Estimated by a model fitted to DFT

| Formula | Theory | Ideal work of separation [J/m^2] |
|---|---|---|
| TaSi₂(0001) [P6₄22]/As(0001) [R3̄m] stack | ML-predicted r²SCAN+rVV10 | 1.3 |
| NbN(100) [Fm3̄m]/Pt₂Si(112) [I4/mmm] stack | ML-predicted r²SCAN+rVV10 | 2.28 |
| P-3m1 Ta2C(10-10) on Pm-3m FeCo(110) | ML-predicted r²SCAN+rVV10 | 5.25 |
| NaMgAs(001) [P4/nmm]/SrAl₄O₇(001) [C2/c] stack | ML-predicted r²SCAN+rVV10 | 0.63 |